Estimates from a network trained on simulations (not first-principles results)

Compound	Symmetry	Theory	Remark	Highest optical phonon frequency at Γ [cm^-1]
SbSF	Pnma	ML-r2SCAN+rVV10	without LO-TO splitting	407
Li2TiS3	P-1	ML-r2SCAN+rVV10	without LO-TO splitting	403